Estimates from a network trained on simulations for real and hypothetical materials:

At the ML-r2SCAN level, Ru3In on a-Al2O3 (remark: a learned potential made the glass) shows a work of separation W_sep without relaxation of 0.79 J/m².

At the ML-r2SCAN+rVV10 level, AuCs4I2Br in P-1, #2 (calculated at 300 K) shows a lattice thermal conductivity κ_pure of isotopically pure material of 0.41 W/mK.

According to ML-r2SCAN, Sc2Pt2Au3Al in Cm has a K0 of 147 GPa.

At the ML-r2SCAN with HSE06 band edges level, NiSb2 in contact with In2AsP (001) (remark: this method failed a lab check) shows an n-SBH of 0.10 eV.

At the ML-r2SCAN+rVV10 level, Re (0001) deposited on La-terminated La2SiO5 (010) (remark: this method failed a lab check) shows an interfacial cleavage energy of 1.20 J/m².

At the ML-r2SCAN level, crystalline Zr3Mo on a-ZrO2, with 7 O/nm² at the interface (remark: a learned potential made the glass) shows a work of separation W_sep without relaxation of 3.29 J/m².

At the ML-HSE06 level, Ag2Mg2TeSe3 in P21 (remark: without LO-TO splitting) shows a highest phonon wavenumber at q = 0 (without LO–TO splitting) of 278 1/cm.

At the ML-r2SCAN+rVV10 level, FeSe(001) surface in Cmme, #67 (from the bulk band edges) shows an IP of 5.06 eV.

At the ML-r2SCAN level, VZnPt2Co2Ti2 in P-4m2, #115 shows a modulus of rigidity (G) of 74 GPa.

At the ML-PBEsol level, Nb2ReN3 in P-62m shows a modulus of rigidity (G) of 196 GPa.

According to ML-r2SCAN+rVV10, ErHS(11-22) surface in P-6m2, #187 has a surface formation energy of 1.44 J/m².

According to ML-HSE06, N on O's site in CaZrV2O8 in I-4m2 (remark: further charges may be stable) has a (0/-) charge transition level above the VBM of 1.97 eV.

According to ML-r2SCAN+rVV10, Cu3Au (111) deposited on TeO2 (101) (remark: this method failed a lab check) has an interfacial cleavage energy of 0.70 J/m².

At the ML-r2SCAN+rVV10 level, In8Na2KTe3As7 in P-1, #2 shows a modulus of rigidity (G) of 17.0 GPa.

At the ML-r2SCAN+rVV10 with HSE06 band edges level, Li (110) deposited on Sc2Si2O7 (110) shows an n-SBH of 0.98 eV.

At the ML-r2SCAN, quasi-harmonic to first order level, Pd6Sn2Te in P21 shows a r2SCAN-calculated average linear thermal expansivity at T = 300 K of 14.6 ppm/°C.